Calculated results with some random noise added

Formula, Space group, System, Theory, Remark, Result
alpha-alumina, -, vacancy–Y defect pair (V_Al–Y_Al), approximate DFT-HSE06, Y_Al–v_Al can rearrange into a lower defect; v_Al can rearrange into a lower defect, binding energy (positive if they attract) (between neutral defects) 0.89 eV
diamond-cubic silicon, -, "migration of the N interstitial, singly negative", approximate DFT-HSE06, -, migration barrier (in all three dimensions) 0.61 eV
monoclinic hafnium oxide, -, C–C defect pair (C_O–C_O), approximate DFT-HSE06, a level of C_O–C_O may be missing, binding energy (positive if they attract) (C_O(-1) + C_O(+1) → C_O–C_O(0)) 5.35 eV
zincblende indium phosphide, "F-43m, No. 216", vacancy–Si defect pair (V_In–Si_In), approximate DFT-HSE06, Si_In–v_In can rearrange into a lower defect; v_In can rearrange into a lower defect, binding energy (positive if they attract) (Si_In(+1) + v_In(-1) → Si_In–v_In(0)) 0.56 eV
diamond-cubic germanium, -, O–P defect pair (O_i–P_Ge), approximate DFT-HSE06, -, binding energy (positive if they attract) (between neutral defects) 0.43 eV
zincblende Si0.5Ge0.5, -, "O–vacancy defect pair (O_i–V_Ge), an ordered alloy", approximate DFT-HSE06, the host may rearrange around v_Ge–O_i(-1); v_Ge–O_i(-2) can rearrange into a lower defect; the host may rearrange around v_Ge–O_i(-2); v_Ge–O_i can rearrange into a lower defect, transition level above valence band (-1/-2) 0.73 eV
3C-SiC, F-43m, Cl on C's site, approximate DFT-HSE06, -, transition level above valence band (+3/+2) 1.27 eV
cubic indium oxide, -, N–Al defect pair (N_O–Al_In), approximate DFT-HSE06, -, binding energy (positive if they attract) (Al_In(0) + N_O(-1) → Al_In–N_O(-1)) -0.06 eV
w-aluminum nitride, -, S–Ge defect pair (S_N–Ge_Al), approximate DFT-HSE06, -, binding energy (positive if they attract) (Ge_Al(-1) + S_N(0) → Ge_Al–S_N(-1)) 1.15 eV
cubic Y2O3, Ia-3, Ca on Y's site, approximate DFT-HSE06, -, transition level above valence band (0/-1) 0.43 eV
β-silicon nitride, "P63/m, No. 176", O–C defect pair (O_N–C_N), approximate DFT-HSE06, -, transition level above valence band (+2/+1) 0.43 eV
beta-Ga2O3, C2/m, Be on Ga's site next to a vacancy of Ga, approximate DFT-HSE06, Be_Ga–v_Ga can rearrange into a lower defect, transition level above valence band (-2/-3) 2.25 eV
m-zirconia, -, O–H defect pair (O_i–H_i), approximate DFT-HSE06, -, binding energy (positive if they attract) (between neutral defects) 2.69 eV
anatase titanium dioxide, -, "migration of the Cu interstitial, singly positive", approximate DFT-r2SCAN, -, migration barrier (in all three dimensions) 0.06 eV
zincblende gallium arsenide, "F-43m, No. 216", Si–O defect pair (Si_Ga–O_As), approximate DFT-HSE06, -, transition level above valence band (+2/0) 0.62 eV
hexagonal La2O3, P-3m1, Al on La's site next to Si on La's site, approximate DFT-HSE06, -, binding energy (positive if they attract) (Al_La(0) + Si_La(-1) → Al_La–Si_La(-1)) 0.43 eV
wurtzite zinc oxide, "P63mc, No. 186", Sn–Cu defect pair (Sn_Zn–Cu_Zn), approximate DFT-HSE06, -, binding energy (positive if they attract) (Cu_Zn(0) + Sn_Zn(+1) → Cu_Zn–Sn_Zn(+1)) 0.82 eV
GaN, P63mc, "In migration by the interstitial mechanism, wurtzite, charge +1", approximate DFT-HSE06, "In r2SCAN a form with the displaced host atom further from the guest, or the host further rearranged, lies up to 0.2 eV below the lowest compact form", migration barrier (within the (0 0 1) plane) 2.14 eV
ordered ferroelectric Hf0.5Zr0.5O2, -, "migration of the Cr interstitial, triply positive, unpaired electrons: 3", approximate DFT-HSE06, -, migration barrier (along [1 0 0]) 3.9 eV
zircon-type ZrSiO4, -, H–vacancy defect pair (H_i–V_O), approximate DFT-HSE06, -, transition level below conduction band (-1/-2) 0.58 eV